Estimated by a model fitted to DFT

compound  system  method  result
CuAu-I ordered In0.5Ga0.5As  complex formed by an As vacancy and an As vacancy, an ordered alloy  surrogate HSE06 hybrid DFT  E_bind for (V_As–V_As)^+2 from V_As^+1 + V_As^+1 (positive = bound) 0.02 eV
wurtzite ZnO  complex formed by Ga substituting for Zn and a Zn interstitial  surrogate HSE06 hybrid DFT  E_bind for (Ga_Zn–Zn_i)^+3 from Ga_Zn^+1 + Zn_i^+2 (positive = bound) -1.06 eV